A fitted model's guesses for real and hypothetical materials (not first-principles results).

According to an ML model of a learned potential, amorphous Se62Ta38 oxynitride with 39% N has a density of 5.32 g/cc.
According to ML-r2SCAN+rVV10, Fr1 Na1 Te1 in C2/c, monoclinic has a G-modulus of 7.5 GPa.